Calculated results with some random noise added

When B in interstitial configuration, q = +1 in SiC in P63mc (4H) is calculated with approximate r2SCAN, the activation energy for migration (within the (0 0 1) plane) is 1.2 eV.

We ran approximate r2SCAN on Cu(i)^+2 in α-Al2O3 (unpaired electrons: 1) and found that its diffusion barrier (in all three dimensions) is 2.13 eV.

When interstitial Br atoms carrying total charge -1 in fluorite CaF2 is calculated with approximate r2SCAN, the rate-limiting migration barrier (within the (1 1 1) plane) is 0.11 eV.

When Se migration by the vacancy mechanism in GaP in F-43m (zinc-blende, on P's site, paired with a vacancy of P, charge -2) is calculated with approximate HSE06, the migration enthalpy (in all three dimensions) is 2.67 eV.

When interstitial Fe in the 0 charge state in MoS2 (bulk 2H, unpaired electrons: 2) is calculated with approximate r2SCAN (remark: By the program's test, r2SCAN's top is a crossing of two electronic states, and not a smooth saddle; In r2SCAN, at the highest saddle, 1.0 electrons are in levels that lie above the host's conduction edge or under 0.15 eV below it, so they may be the host's, and the defect may not hold this charge there), the migration barrier (within the (0 0 1) plane) is 0.34 eV.